Estimates from a network trained on simulations for real and hypothetical materials.

When Ca4SbAsO (I4mm) is calculated with ML-DFT-r2SCAN, the maximum thickness-mode electromechanical coupling coefficient k_t² is 5.5 %.
When YNb3Se6 (P6322) is calculated with ML-DFT-r2SCAN, the C12 is 45 GPa.
We ran ML-DFT-r2SCAN on LaIr3Si2 (Imma) and found that its ε″ (interband, 3 eV) is 13.
When Ag11Sb (C2/m) is calculated with ML-DFT-r2SCAN, the C11 is 138 GPa.